Calculated results with some random noise added

* monoclinic HfO2 (P21/c), N on O's site next to Si on Hf's site: approximate HSE06 (remark: some electrons of N_O–Si_Hf(-3) may be the host's own; some electrons of Si_Hf(-2) may be the host's own) binding energy (positive if they attract) (N_O(-1) + Si_Hf(-2) → N_O–Si_Hf(-3)) -0.8 eV